# Estimates from a network trained on simulations for real and hypothetical materials (not simulated directly)

Formula & Symmetry & Method & Bare plasma frequency ω_pl [eV] \\
\hline
tetragonal intermetallic HfFeIr₅ & P4/mmm & ML-r²SCAN & 4.24 \\
orthorhombic intermetallic Zr₂TiZn₅ & Cmcm & ML-r²SCAN & 2.54 \\
rhombohedral Sr₂Hf₃Si₄Ni₁₆ & R3m & ML-r²SCAN & 1.99 \\
rhombohedral intermetallic NiCo & R3̄m & ML-r²SCAN & 7.29 \\
tetragonal Fe₁₉GaN₅ (iron gallium nitride) & P4/m & ML-r²SCAN & 2.53 \\
orthorhombic La₂MnAl₄Ni₅Pt₆ & Amm2 & ML-r²SCAN & 2.88 \\
Sc6Zn2Ag4B3 & P3m1 & ML-r²SCAN & 2.56 \\
tetragonal intermetallic YNi₂Ga₂ & P4/nmm & ML-r²SCAN & 4.65 \\
tetragonal Sr₂Rh₄GeP₃ & P4mm & ML-r²SCAN & 3.61 \\
Sn3Ru3Al & Cmcm & ML-r²SCAN & 3.50 \\
trigonal Hf₂Ga₂N (hafnium gallium nitride) & P3̄m1 & ML-r²SCAN & 4.75 \\
TmPd2Ge2 & I4/mmm & ML-r²SCAN & 5.46 \\